Source of all values: a machine-learned model estimating the named method's output, not calculations or measurements. Some random noise has been added.

With estimated DFT (r2SCAN), the segregation energy for phosphorus on the Si sublattice located at the Si(001)/Sc₀.₆La₀.₄O₁.₅ boundary (remark: an idealized interface; a learned potential made the glass) is about -0.6 eV.
Based on estimated hybrid DFT (HSE06), the pair binding energy for monolayer WS₂ containing vanadium on the W sublattice and the W vacancy as nearest neighbours (remark: all defects neutral) is estimated at 0.8 eV.
The estimated DFT (r2SCAN) data give the segregation energy (best interface site versus semiconductor bulk, negative values favour pile-up) for the Be_Si substitutional defect in the interfacial region of Y₀.₈Ta₀.₂O₁.₇/SiGe₃(001) (remark: an idealized interface; a learned potential made the glass) as -0.25 eV.
According to estimated hybrid DFT (HSE06), the binding energy (neutral pair from neutral constituents, > 0 is attractive) for a Ni(Zn)-Moᵢ pair in cubic ZnSe equals 2.4 eV.
Turning to the nickel–ruthenium complex (Ni$_{\mathrm{i}}$–Ru$_{\mathrm{i}}$) in C-type scandium(III) oxide, the estimated hybrid DFT (HSE06) complex binding energy (neutral defects, energy cost of separating the pair) amounts to 0.7 eV.
The binding energy E_b (energy cost of separating the pair) for neutral defects obtained with estimated hybrid DFT (HSE06) for the Ni_{i}-Hf_{Al} complex in θ-aluminium oxide is 1.4 eV.
Question: For an interstitial Fe atom neighboring an interstitial Ni atom (Fe(i)–Ni(i)) in alpha-gallium nitride, what is the binding energy (positive if they attract) (between neutral defects) in estimated hybrid DFT (HSE06)? Answer: 2.19 eV.
The bulk-to-interface transfer energy (dopant energy at the best interface site minus that in the semiconductor) for a single niobium interstitial at the Si(001) face beneath a layer of TaAl₃ (remark: an idealized interface), according to estimated DFT (r2SCAN), is -2.4 eV.
System: a vacancy with two Al and one B on neighbouring lattice sites in diamond-cubic Ge (remark: all defects neutral); functional: estimated hybrid DFT (HSE06); total binding energy: 0.6 eV.
The short answer is that the estimated hybrid DFT (HSE06) Eb (neutral pair from neutral constituents, isolated defects minus complex) for a Pd_Ge-Oᵢ pair in diamond-cubic Ge (Fd3̄m) is about 0.6 eV.
This section concerns a layer of W(110) on a substrate of MoSi₂(101) with 0.27 ML of oxygen sandwiched between them (remark: not checked against measurements), whose relaxed interfacial work of separation in estimated DFT (r2SCAN) is 2.5 J m-2.
